Within ML-r²SCAN+rVV10, LaNO₆Te (#64) is found to have a F_vib(100 K) of 76.4 meV atom⁻¹.